Right, the ML-estimated lattice constant c of MnSe₃I [R3] is 15.53 Å.
Right, the ML-estimated lattice constant c of YP₂H₅O₇ [P6₃mc] is 7.04 Å.
Right, the ML-estimated lattice constant c of CeP₄Se₈ [I4/mmm] is 17.30 Å.